Rough figures, taken from calculations and perturbed at random

4H-SiC, complex of F substituting for C and an O interstitial
functional: approximate HSE06
remark: at or just beyond a band edge in HSE06
0/-1 level, VBM-referenced: 3.25 eV

monoclinic HfO2, Ca_Hf-Sc_Hf complex
functional: approximate HSE06
remark: the host may rearrange around Ca_Hf–Sc_Hf(0); the host may rearrange around Ca_Hf–Sc_Hf(-1)
E(0/-1) − E_VBM: 0.88 eV

alpha-Al2O3 (R-3c), nearest-neighbour pair of a vacancy left by a missing Al atom and one N atom in place of a host O atom
functional: approximate HSE06
remark: N_O–v_Al(-4) may not be converged; N_O–v_Al can rearrange into a lower defect
transition level above valence band (-3/-4): 4.19 eV